Machine-learning estimates for possibly hypothetical materials.

1. junction between Al<sub>0.25</sub>Ga<sub>0.75</sub>As<sub>0.5</sub>P<sub>0.5</sub> and GaAs<sub>0.4375</sub>Sb<sub>0.5625</sub> (substrate: GaAs(001)): ML-HSE06 + spin-orbit coupling (remark: this method failed a lab check) conduction band offset (GaAs<sub>0.4375</sub>Sb<sub>0.5625</sub> relative to Al<sub>0.25</sub>Ga<sub>0.75</sub>As<sub>0.5</sub>P<sub>0.5</sub>) -0.04 eV
2. two-layer Ta<sub>2</sub>NiS<sub>6</sub> slab: ML-r²SCAN+rVV10 (remark: this method failed a lab check) ideal work of separation 0.328 J m⁻²